Estimated by a model fitted to DFT

ML-HSE06 run on monoclinic HfO2 in P21/c, first-neighbour pair formed by substitutional Te on the O site and a single Si atom replacing Hf finished: binding energy (positive if they attract) (Si_Hf(0) + Te_O(+2) → Si_Hf–Te_O(+2)) = 2.51 eV